Within ML-r2SCAN, AsNSr3 [Pnma, no. 62] is found to have a frequency of the strongest IR mode of 289 cm^-1.
Within ML-r2SCAN, ordered Cd0.2Zn0.8Se0.8S0.2 [Imm2, no. 44] is found to have a frequency of the strongest IR mode of 246 cm^-1.
Within ML-r2SCAN, lithium metaarsenite (LiAsO2) [Cmc21, no. 36] is found to have a frequency of the strongest IR mode of 562 cm^-1.
Within ML-r2SCAN, H6Li2O6Po [R-3c, no. 167] is found to have a frequency of the strongest IR mode of 1444 cm^-1.
Within ML-r2SCAN, KNO11SiW6 [P42/nmc, no. 137] is found to have a frequency of the strongest IR mode of 688 cm^-1.
CrO12Tm6 [R-3, no. 148] was studied in ML-r2SCAN, where its frequency of the strongest IR mode equals 305 cm^-1.
Within ML-r2SCAN, As3B2P3Sr6 [P4/mmm, no. 123] is found to have a frequency of the strongest IR mode of 891 cm^-1.
Within ML-r2SCAN, CaO8SnV2 [C2/m, no. 12] is found to have a frequency of the strongest IR mode of 734 cm^-1.
Within ML-r2SCAN+U and HSE06, CaMnO24Sr7Ti7 [R3m, no. 160] is found to have a frequency of the strongest IR mode of 141 cm^-1.
Within ML-r2SCAN+rVV10 and r2SCAN, AlCa3Fr3Sb4 [P63mc, no. 186] is found to have a frequency of the strongest IR mode of 245 cm^-1.
diphosphorus trisulfide (P2S3) [C2/m, no. 12] was studied in ML-r2SCAN+rVV10 and r2SCAN, where its frequency of the strongest IR mode equals 269 cm^-1.
Within ML-r2SCAN+U and PBEsol+U, CdF6Pd3 [P21/c, no. 14] is found to have a frequency of the strongest IR mode of 435 cm^-1.
O7P2Ru [C2/c, no. 15] was studied in ML-r2SCAN+U and HSE06, where its frequency of the strongest IR mode equals 998 cm^-1.
Within ML-r2SCAN+U, MgCoO2 [R-3m] is found to have a frequency of the strongest IR mode of 388 cm^-1.
B2CaS6Zr [R-3, no. 148] was studied in ML-r2SCAN, where its frequency of the strongest IR mode equals 859 cm^-1.
Within ML-r2SCAN+U and HSE06, Fe10S3O21 [P21/c] is found to have a frequency of the strongest IR mode of 896 cm^-1.
Within ML-r2SCAN+rVV10 and r2SCAN, Ag12S4Se8Zr3 [I-42m, no. 121] is found to have a frequency of the strongest IR mode of 332 cm^-1.
Sc2Si2O7 [P21/c] was studied in ML-r2SCAN, where its frequency of the strongest IR mode equals 914 cm^-1.
Within ML-r2SCAN, BaO8P2Sn [C2/c, no. 15] is found to have a frequency of the strongest IR mode of 987 cm^-1.
Within ML-r2SCAN, Bi2Ca7S10 [P1, no. 1] is found to have a frequency of the strongest IR mode of 183 cm^-1.
Gd2Ti3O9 [P63/m] was studied in ML-r2SCAN, where its frequency of the strongest IR mode equals 544 cm^-1.
Within ML-r2SCAN, GeO5SrTi [C2/c, no. 15] is found to have a frequency of the strongest IR mode of 346 cm^-1.
AsBaCuS2ScTe4 [C2/c, no. 15] was studied in ML-r2SCAN, where its frequency of the strongest IR mode equals 254 cm^-1.
Within ML-r2SCAN+rVV10 and r2SCAN, Sb2Te3 [P21/c] is found to have a frequency of the strongest IR mode of 103 cm^-1.
Within ML-r2SCAN+rVV10 and r2SCAN, AsRa2SbZn [P21/m, no. 11] is found to have a frequency of the strongest IR mode of 203 cm^-1.
Within ML-r2SCAN, B2C2Mg [Pnnm, no. 58] is found to have a frequency of the strongest IR mode of 1092 cm^-1.
Within ML-r2SCAN, BaO6PdTe [P312, no. 149] is found to have a frequency of the strongest IR mode of 508 cm^-1.
AgAlGa2Se2Te2 [C2, no. 5] was studied in ML-r2SCAN+rVV10 and r2SCAN, where its frequency of the strongest IR mode equals 325 cm^-1.
Within ML-r2SCAN, Sn4OF6 [P212121] is found to have a frequency of the strongest IR mode of 448 cm^-1.
Cl9Cs3Ho2 [P1, no. 1] was studied in ML-r2SCAN+rVV10 and r2SCAN, where its frequency of the strongest IR mode equals 261 cm^-1.
Within ML-r2SCAN, LiSeCN [Pnma] is found to have a frequency of the strongest IR mode of 2041 cm^-1.
LaSe4Sn2Y [P2/m, no. 10] was studied in ML-r2SCAN+rVV10 and r2SCAN, where its frequency of the strongest IR mode equals 102 cm^-1.